A fitted model's guesses for known or invented materials

ML-DFT (r2SCAN) predicts that the (001) surface of MoTl2O6 (space group C2) has an E$_{vac}$ − E$_{VBM}$ of 7.38 eV.

ML-r²SCAN+rVV10 with HSE06 band edges gives the CaNb$_{2}$O$_{6}$(100)/GaAs(110) interface a valence-band edge of CaNb$_{2}$O$_{6}$ above that of GaAs of -2.09 eV.

ML-DFT (r2SCAN) predicts that HgCd$_{3}$Zn$_{4}$Te$_{8}$ (space group P1, No. 1) has a modulus of rigidity (G) of 18.6 GPa.

ML-DFT-PBEsol gives the (20$\bar{1}$) surface of Ba$_{4}$GaP$_{4}$Pd (space group C2/m, No. 12) a specific surface energy of 0.53 J/m².

ML-r²SCAN with HSE06 band edges gives $\mathrm{Hf_{Ge}}$ in Hf$_{3}$GeO$_{8}$ (space group I$\bar{4}$2m, No. 121) (at the allowed chemical potentials that minimize its formation energy) (remark: further charges may be stable) a defect formation energy at mid-gap of 0.23 eV.

ML-DFT (r2SCAN) predicts that Al$_{2}$O$_{3}$ with a ZrCa metal gate (remark: a learned potential made the glass; this method failed a lab check) has an effective gate work function φ$_{m}$,eff of 3.29 eV.

ML-r²SCAN+rVV10 predicts that La$_{4}$P$_{2}$Pb$_{2}$S$_{3}$ (space group Pmmn, No. 59) has a bulk modulus B$_{0}$ of 67 GPa.

ML-r²SCAN+rVV10 with HSE06 band edges gives Os(0001) on a Si$_{2}$N$_{2}$O(010) (sinoite type) substrate a Schottky barrier to the conduction band of 4.31 eV.

ML-r²SCAN+rVV10 with HSE06 band edges gives Cu(111) on a Ca-terminated CaZrO$_{3}$(010) (orthorhombic perovskite type) substrate a Schottky barrier to the conduction band of 2.15 eV.

ML-DFT (r2SCAN) gives Al$_{2}$O$_{3}$ with a Ca$_{3}$Ru metal gate (remark: a learned potential made the glass) a rigid work of separation of 2.49 J/m².

ML-DFT (r2SCAN) predicts that the (021) surface of GaLiF$_{4}$ (space group Cmmm, No. 65) (from the bulk band edges) has an E$_{vac}$ − E$_{VBM}$ of 10.43 eV.

ML-DFT (r2SCAN) predicts that YTeO$_{4}$F (space group C2/m, No. 12) has an effective mass of holes of 8.2 m0.

ML-DFT (r2SCAN) gives V3Pt on amorphous Al2O3 with 2 O/nm² between them (remark: a learned potential made the glass; this method failed a lab check) an effective gate work function φ$_{m}$,eff of 4.20 eV.

ML-DFT (r2SCAN) gives Bi$_{4}$Sn$_{4}$TaHf (space group Pmn2$_{1}$, No. 31) a plasma energy of 2.96 eV.

ML-r²SCAN+rVV10 predicts that amorphous Sn81Zr19 oxide (remark: a learned potential made the glass) has a modulus of elasticity of 130 GPa.

ML-DFT (r2SCAN) predicts that the (310) surface of Co$_{3}$MnV$_{4}$ (space group Im$\bar{3}$m, No. 229) has a work function φ of 3.97 eV.